We used a machine-learned model to estimate what the named method would give for every value below; these are not calculations or measurements. Some random noise has been added.

Using estimated r2SCAN meta-GGA, we find that the relaxed separation energy per unit area for Pb(001) on WSi2(110) with 5.7 hydrogen atoms per square nanometre where the two meet (remark: not checked against measurements) is about 0.59 J/m2.
If estimated r2SCAN meta-GGA is used for Ag(001) on Nb2O5(111) with chlorine at 6.0 atoms per nm² where the two meet (remark: not checked against measurements), the resulting work of adhesion (energy per area to part the interface into relaxed surfaces, leaving the impurity where the energy is lower) is about 0.1 J/m2.
If you need the impurity-modified work of separation for the interface between Ni(001) and zinc blende-structured SiC(110) containing fluorine at a dose of 1.2e15 cm^-2 (remark: this method failed its lab check), estimated r2SCAN+rVV10 gives about 0.4 J/m2.
The estimated r2SCAN+rVV10 work of separation (relaxed separated slabs minus the joined interface, per unit area, with the impurity on its preferred side) for Ti-ended Ti2AlN(0001) covered first with fluorine at 0.92 monolayer coverage and then with Mg(0001) (remark: this method has passed no lab check, and failed one on pairs that react) is 0.6 J/m2.
Turning to Tl(0001)/MoB2(01-12) with an amount of oxygen equivalent to 1.50 ML between film and substrate (remark: not checked against measurements), the estimated r2SCAN meta-GGA work of separation (relaxed separated slabs minus the joined interface, per unit area, with the impurity on its preferred side) amounts to 1.2 J/m2.
If you need the work of separation (relaxed, with the impurity staying on whichever surface gives the lower energy) for MoB(110) covered first with 0.88 ML of zirconium and then with Ce(111) (remark: not checked against measurements), estimated r2SCAN meta-GGA gives 2.5 J/m2.
What does estimated r2SCAN+rVV10 give for the relaxed work of separation (cost per unit area of detaching the film, with the impurity on the more favourable face) of Ni(001) deposited over manganese at 10.5 atoms per nm² on TiO2-ended SrTiO3(001) (remark: this method failed a lab check: a work of adhesion's change between two substrates)? about 3.0 J/m2.
For the relaxed work of separation (cost per unit area of detaching the film, with the impurity on the more favourable face) for an overlayer of Ni(111) on Ti-ended Ti3AlC2(0001) with 1/2 ML of chlorine at the buried interface (remark: this method has passed no lab check, and failed one on pairs that react), the estimated r2SCAN+rVV10 value is 0.30 J/m2.
Within the estimated r2SCAN meta-GGA approximation, the relaxed interfacial work of separation for an overlayer of Mg(0001) on B-ended VB2(0001) with hydrogen at a dose of 1.1e15 cm^-2 at the buried interface (remark: not checked against measurements) takes the value 1.0 J/m2.
